Approximate values from a learned model:

Calculations on Al(001) on LiTaO3(10−10) (lithium niobate structure) with ML-r²SCAN+rVV10 (remark: this method failed a lab check) yield an interfacial work of separation of 1.0 J m-2.
Calculations on TaMoCr [Cmcm, orthorhombic] with ML-r²SCAN yield a formation energy of 0.0 eV atom⁻¹.
With ML-r²SCAN+rVV10 with HSE06 band edges, we obtain for P4/nmm BiOF(001) on P63/mmc WS2(0001) a hole barrier from BiOF into WS2 of -2.1 eV.
With ML-HSE, we obtain for Pr2Te4O11 [P21212] a high-frequency dielectric constant of 4.0.